Estimated by a model fitted to DFT

| crystal | case | functional | remark | ε(1+/0) − Ev [eV] |
|---|---|---|---|---|
| wurtzite gallium mononitride | pair made of a vacancy on the N sublattice and a Te atom occupying a N lattice site | estimated DFT-HSE06 | shallow levels aren't counted | 2.49 |